Machine-learning estimates, not calculations

Compound	Method	Remark	Work of separation [J/m^2]
MgAl2O4(110)/NaYS2(10-14) interface	ML-r²SCAN+rVV10	-	1.19
ZrRh3(100)/VRh3(110) interface	ML-r²SCAN+rVV10	-	5.3
Sr2Sn(001)/Tm2O2S(0001) interface	ML-r²SCAN+rVV10	-	1.02
Pm-3m HfIr3(100) on P-3m1 SnSe2(0001)	ML-r²SCAN+rVV10	this method failed a lab check: work of separation	3.21
WC(10-11)/RuB2(110) interface	ML-r²SCAN+rVV10	-	4.9
Cmc21 Mg2PN3(100) on Cmc21 Y3GaO6(110)	ML-r²SCAN+rVV10	-	1.44
Ir(001) on NaTaO3(001) (orthorhombic perovskite structure)	ML-r²SCAN+rVV10	this method failed a lab check: a work of adhesion's change between two substrates	1.44
PbSe(110)/ZnCl2(010) interface	ML-r²SCAN+rVV10	-	0.56
HgPo(100)/Ti2C(100) interface	ML-r²SCAN+rVV10	-	2.09
CoAl(100)/TmTl(111) interface	ML-r²SCAN+rVV10	-	3.58
PtTe(0001)/Hf5Si3(0001) interface	ML-r²SCAN+rVV10	-	2.19
Ag(111) on V-ended V3Si(111) (A15 structure)	ML-r²SCAN+rVV10	this method has passed no lab check, and failed one on pairs that react	2.55
TiAl(001)/SrPd5(0001) interface	ML-r²SCAN+rVV10	-	5.33
FePt(100)/RbLuS2(10-14) interface	ML-r²SCAN+rVV10	this method failed a lab check: work of separation	1.24
Fm-3m TiC(100) on I4/mmm Ca4Bi2O(001)	ML-r²SCAN+rVV10	this method failed a lab check: work of separation	0.75
FeSn(10-10)/ThIr5(11-21) interface	ML-r²SCAN+rVV10	-	3.8
Nb3Al2C(100)/ZnAl2S4(100) interface	ML-r²SCAN+rVV10	this method failed a lab check: work of separation	2.1
La4Ti3O12(0001)/MgAl2O4(111) interface	ML-r²SCAN+rVV10	-	2.99
RuO2(100)/VB2(10-12) interface	ML-r²SCAN+rVV10	-	3.7
Fm-3m CaSe(100) on F-43m CdTe(100)	ML-r²SCAN+rVV10	-	0.38
Y2C(0001)/NdCd(111) interface	ML-r²SCAN+rVV10	-	1.82
Pm-3n V3Sn(110) on Immm K2PtS2(001)	ML-r²SCAN+rVV10	this method failed a lab check: work of separation	1.23
P-421m AgYTe2(001) on I41/a ZrGeO4(001)	ML-r²SCAN+rVV10	-	0.7
TaSe3(001)/Be(0001) interface	ML-r²SCAN+rVV10	-	0.52
Pm-3n Nb3Sn(111) on P63/mmc V2GaC(0001)	ML-r²SCAN+rVV10	-	4.39
Zr(0001) in contact with quartz-type GeO2(0001)	ML-r²SCAN+rVV10	this method failed a lab check: a work of adhesion's change between two substrates	2.14
LiNbO2(0001)/Ca2GeO4(010) interface	ML-r²SCAN+rVV10	-	1.51
Al(111) on Li2O(110) (antifluorite structure)	ML-r²SCAN+rVV10	this method failed a lab check: a work of adhesion's change between two substrates	1.38
Be(10-11)/Cu2CdSiSe4(010) interface	ML-r²SCAN+rVV10	this method failed a lab check: work of separation	0.89
Pd(110)/FeCo(110) interface	ML-r²SCAN+rVV10	-	4.06
TiAl3(101)/Li(111) interface	ML-r²SCAN+rVV10	-	2.09
Fd-3m NdMg2(111) on P63/mmc Ti2InN(0001)	ML-r²SCAN+rVV10	-	2.91